Estimates, from a fitted model

ML-estimated bulk modulus [GPa]:
CrC6S6: 13.6
Zr$_2$LaF$_{11}$: 55
Nd$_8$N [I4/mmm]: 42.8
ZnY$_3$N [Imma]: 92
Fe$_8$NbHf$_3$: 183
GdSi$_3$Ni: 114
Eu$_{0.92}$Ca$_{0.08}$Cd$_2$P$_2$: 58
Na1 P4 Se8 Y1: 26.0
Mg$_{0.5}$Mn$_{0.5}$Cr$_2$O$_4$: 198
Ni0.05Co0.95Se2: 90
Gd$_2$Se$_3$O$_{12}$: 58
Ti2Fe: 144
Sc$_{4.75}$Cr$_{0.25}$Ti$_5$O$_{17.05}$: 192
CuAg$_3$Rh$_2$O$_6$: 147
Nb$_{0.7395}$Ta$_{0.1305}$B$_2$: 286
Ba0.01Sr0.99CO3: 61
SrRu$_4$Na$_{12}$ [Im$\bar{3}$]: 17.5
ReZnH$_9$: 19.1
Mg$_2$As: 53
FeSmSeO$_6$: 132
Hf2 Pr1 Se1: 91
Dy1 H6 Tb1: 82
Cd$_{12}$Ru$_4$Sr: 86
LiLaSO: 73